Estimates, from a fitted model

For each compound: ML-estimated formation enthalpy [eV per atom]; ML-estimated shear modulus μ [gigapascals]
Li0.799Na0.141CoO2 -1.69 87
MoSeO6 -1.28 25.6
La2I3N -1.85 13.2
LaAl0.48Ni4.52 -0.32 58
CaBr2O6 -0.78 17.4
CsTe2Cl5 -1.04 7.1
Sr2GaH7 -0.38 26.1
K2PbCl6 (potassium hexachloroplumbate) -1.51 6.2
Zr2Pd7 -0.80 82
CuH3PO5 -1.55 25.1
ZnH2 (zinc hydride) 0.04 15.6
YLu3 -0.12 27.0
Ti2CoCu -0.25 47.7
BaZn(CO3)2 -2.12 30.0
Na3GdTi3O9 -3.07 64
Al2Ga -0.04 27.3
Mg5TaN5 -1.11 82
Sr3Si4 -0.47 29.5
BSeW -0.42 59
CNaOP -0.83 9.4
LiCo 0.05 26.4
GaAs0.03N0.97 -0.70 115
B2Pt -0.08 97
Hf0.94Sn0.06V2O7 -2.75 30.7
Cs2Ni3Ge5O14 -1.84 33.5
Ce2Ga8Ni -0.54 47.7
Y5Nb24 0.02 29.6
ZnCl -1.16 9.2
SbOs 0.07 74
YSiBr7 -1.47 5.9
RuSe1.862S0.038 -0.57 99
TmFe2As2 -0.67 41.9